Q: What does ML-DFT (r2SCAN) give for ZnK₂H₄ in Pnma, orthorhombic?
A: The static relative permittivity is 7.6.

Task: estimate the ML-hybrid DFT (HSE06) result for ScCoAl4 in Pmma.
Answer: predicted band gap 0.00 eV

Q: What does ML-r2SCAN+rVV10 with HSE06 band edges give for Al3Sc(111) on Al2O3(01−12) (corundum structure)?
A: The Schottky barrier Φn is 3.48 eV.

Task: estimate the ML-DFT (r2SCAN) result for trirutile CoSb₂O₆.
Answer: lattice contribution to the thermal conductivity at 300 K (directional average, single isotope per element, r2SCAN + BTE) 28.1 W m⁻¹ K⁻¹

Q: What does ML-HSE06 + spin-orbit coupling give for the interface of HgZnSe (Hg fraction 0.3125) with In₀.₈₁₂₅Al₀.₀₆₂₅Ga₀.₁₂₅As₀.₂₅P₀.₇₅ (substrate: In₀.₃₇₅Al₀.₆₂₅As(001)) (remark: this method failed a lab check)?
A: The valence-band edge of Hg₀.₃₁₂₅Zn₀.₆₈₇₅Se above that of In₀.₈₁₂₅Al₀.₀₆₂₅Ga₀.₁₂₅As₀.₂₅P₀.₇₅ is -0.22 eV.

Task: estimate the ML-DFT (r2SCAN) result for ScBi3S6 in P21/m.
Answer: ion-clamped dielectric constant 10.4

Task: estimate the ML-r2SCAN on a learned potential's paths result for Si hopping between interstitial positions in Sc₄Hf₃Si₃C₅ in Cmcm, orthorhombic (path: the easiest).
Answer: migration barrier 1.03 eV

Q: What does ML-optB86b-vdW give for S₂N₃ in P3̄1m, trigonal?
A: The predicted band gap is 0.34 eV.